Estimates, from a fitted model

The ML-estimated energy gap of Tl2Se4AlIn is roughly 1.7 eV.

The ML-estimated energy gap of HgH2C2SN3O is 3.78 eV.